Learned estimates of DFT results for possibly hypothetical materials.

ML-r2SCAN on a learned potential's paths run on GaBaGe [P6_3/mmc], Ba(i) migration, path: the easiest finished: activation barrier for hopping = 0.56 eV
ML-HSE06 on a learned potential's paths run on Hf3N4 [Pnma], N migration by the vacancy mechanism, charge: -3, path: the easiest finished: activation barrier for hopping = 1.68 eV